Estimates, from a fitted model

# ML-estimated bandgap [electronvolts]; ML-estimated Debye temperature [kelvin]; ML-estimated thermal conductivity [W/(m K)]
KTbSiS4 | 3.54 243 1.37
V0.92Tb0.08O2 | 0.74 519 2.36
BCl2.4H0.6 [P63/m] | 6.44 152 1.67
C1.5V3.5O5N6 | 2.28 362 4.32
CaMg1.23Zn0.77N2 | 2.63 573 5.7
TaAg3Se4 | 2.26 141 0.97
Ca3Al2Te6 | 1.86 180 1.04
K3Na6In2Sb5 | 0.84 196 1.04